* Y4Pt3Ag [R-3m]: ML-r²SCAN energy of formation -1.1 eV per atom
* Ta3Ti2Ir3 [P63/mcm]: ML-GGA-PBEsol energy of formation -0.7 eV per atom